- AlBeY3S7 (P63): ML-r2SCAN G 39.3 GPa
- Ru2In2O7 (Fd-3m), (311) surface plane: ML-r2SCAN surface energy σ 1.53 J/m²